Rough figures, taken from calculations and perturbed at random

compound, system, functional, remark, result
wurtzite AlN, Be at a site normally held by Al with the N monovacancy as its nearest neighbour, approximate HSE06, at or just beyond a band edge in HSE06, "-1/-2 level, VBM-referenced 5.65 eV"
monoclinic ZrO2, Ca occupying one Zr site in the first coordination shell of Sr on the Zr sublattice, approximate HSE06, the host may rearrange around Ca_Zr–Sr_Zr(0); the host may rearrange around Ca_Zr–Sr_Zr(-2), ε(0/-2) referenced to the valence band edge 1.58 eV